In place of calculations or measurements, all entries below give a machine-learned model's estimate of what the named method would yield. Some random noise has been added.

In the ML-predicted r2SCAN description of Pd2Ge (Fe2P type) on Si(111) with Se occupying one Si site at the interface (remark: an idealized interface), the segregation energy (energy change on moving the dopant from inside the semiconductor to its most stable interface site) is -1.50 eV.
The ML-predicted r2SCAN number for the segregation energy (energy change on moving the dopant from inside the semiconductor to its most stable interface site) of an interstitial Cl atom where Er5Si3 (Mn5Si3 type) meets Si(001) (remark: an idealized interface) is about -6.4 eV.
The entry for the first-neighbour pair formed by Ru substituting for Si and the Br-on-Ge substitution in SiGe (F-43m) (remark: all defects neutral) records the ML-predicted HSE06 pair binding energy as 1.7 eV.
Modelling the first-neighbour pair formed by a single Sb atom replacing In and a single Sb atom replacing In in In2O3 (remark: all defects neutral) with ML-predicted HSE06, one finds that the binding energy is -0.8 eV.
The ML-predicted HSE06 number for the defect-pair binding energy of substitutional H and the Br_Si substitutional defect side by side in Si (remark: all defects neutral) is 3.53 eV.
The ML-predicted HSE06 binding energy (neutral pair relative to its separate neutral parts, positive if bound) for the Sb_Al substitutional defect immediately neighbouring the F interstitial in LaAlO3 is 5.5 eV.
Property: work of separation after relaxation; system: TiAl(101) on Pd-ended delafossite-type PdCoO2(0001) with 8.8 O atoms per square nanometre between them (remark: this method has passed no lab check, and failed one on pairs that react); ML-predicted r2SCAN+rVV10 value: about 3.80 J/m2.
Estimated total binding energy for the vacancy-centred NZn3V cluster in silicon (remark: all defects neutral) (ML-predicted HSE06): 7.6 eV.
For a defect pair in MgO with the O vacancy next to vanadium on the Mg sublattice, we find the ML-predicted HSE06 complex binding energy (sum of the two neutral formation energies minus that of the neutral pair) to be 1.92 eV.
